Estimated by a model fitted to DFT

monoclinic HfO2, 1NN complex of the P-on-O substitution with In on the Hf sublattice by ML-estimated HSE06 → complex binding energy with E_F at the conduction band's bottom 0.23 eV